Machine-learning estimates, not calculations

1. Ca$_{3}$Ti$_{2}$O$_{7}$ (100) [Cmc2$_{1}$] on BaTiO$_{3}$ (100) [Amm2]: surrogate r²SCAN+rVV10 W$_{sep}$ 2.76 J m-2
2. Rh$_{2}$P (111) [Fm$\bar{3}$m] on YSi (111) [Cmcm]: surrogate r²SCAN+rVV10 W$_{sep}$ 2.86 J m-2
3. Tm (0001) [P6$_{3}$/mmc] on Ag$_{3}$Sn (100) [Pmmn]: surrogate r²SCAN+rVV10 W$_{sep}$ 2.71 J m-2
4. YGa$_{2}$ (10$\bar{1}$1) [P6/mmm] on YCo$_{5}$ (10$\bar{1}$0) [P6/mmm]: surrogate r²SCAN+rVV10 W$_{sep}$ 3.33 J m-2
5. Bi (0001) [R$\bar{3}$m] on Ag (100) [Fm$\bar{3}$m]: surrogate r²SCAN+rVV10 W$_{sep}$ 1.02 J m-2
6. Fd-3m ZnGa2O4(100) on Pm-3m KZnF3(110): surrogate r²SCAN+rVV10 W$_{sep}$ 1.76 J m-2
7. Li$_{2}$AgSb (110) [F$\bar{4}$3m] on BaAu$_{2}$O$_{4}$ (112) [I4$_{1}$/a]: surrogate r²SCAN+rVV10 W$_{sep}$ 2.94 J m-2
8. InPS$_{4}$ (100) [I$\bar{4}$] on BaGeO$_{3}$ (001) [P2$_{1}$2$_{1}$2$_{1}$]: surrogate r²SCAN+rVV10 W$_{sep}$ 0.31 J m-2
9. ZnAl$_{2}$S$_{4}$ (110) [Fd$\bar{3}$m] on GeTe (110) [Fm$\bar{3}$m]: surrogate r²SCAN+rVV10 W$_{sep}$ 0.54 J m-2
10. CdP$_{2}$ (100) [Pna2$_{1}$] on SnTe (110) [Fm$\bar{3}$m]: surrogate r²SCAN+rVV10 W$_{sep}$ 0.53 J m-2
11. TiSi$_{2}$ (010) [Cmcm] on Ti$_{3}$Ge (110) [I$\bar{4}$]: surrogate r²SCAN+rVV10 W$_{sep}$ 4.04 J m-2
12. Pd (100) [Fm$\bar{3}$m] on Os (10$\bar{1}$0) [P6$_{3}$/mmc]: surrogate r²SCAN+rVV10 W$_{sep}$ 5.01 J m-2
13. Ce (111) bonded to WSi$_{2}$ (001): surrogate r²SCAN+rVV10 (remark: this method has passed no lab check, and failed one on pairs that react) W$_{sep}$ 3.35 J m-2
14. Pnma NaMgF3(001) on F-43m AlAs(100): surrogate r²SCAN+rVV10 W$_{sep}$ 0.75 J m-2
15. MnF$_{2}$ (100) [P4$_{2}$/mnm] on Sr$_{4}$As$_{2}$O (101) [I4/mmm]: surrogate r²SCAN+rVV10 W$_{sep}$ 1.21 J m-2
16. Al$_{3}$Sc (111) bonded to ZnO (11$\bar{2}$0): surrogate r²SCAN+rVV10 (remark: this method failed a lab check: a work of adhesion's change between two substrates) W$_{sep}$ 1.97 J m-2